Approximate values from a learned model for real and hypothetical materials (not first-principles results)

* NbB2/O-terminated diamond (110) metal-semiconductor junction: ML-r2SCAN interface energy E_int -1.73 J m-2
* P42/mnm TiO2(100) on Cmcm Ta3N5(001): ML-r2SCAN+rVV10 (remark: this method failed a lab check) work of separation (WoS) 0.94 J m-2